Values estimated by a neural network for possibly hypothetical materials (not simulated directly):

Cd(NO3)2·4H2O (Fdd2) was studied in ML-r2SCAN+rVV10, where its ΔE(VB1–VB2) equals 0.000 eV.
Within ML-r2SCAN+rVV10, VIrS4 (vanadium iridium sulfide) (Pmn2_1, #31) is found to have a ΔE(VB1–VB2) of 0.015 eV.
Within ML-r2SCAN meta-GGA, K8Ag2Ge2N4O15 (P-3, #147) is found to have a ΔE(VB1–VB2) of 0.003 eV.
Within ML-r2SCAN meta-GGA, ScTaO4 (Pnc2) is found to have a ΔE(VB1–VB2) of 0.026 eV.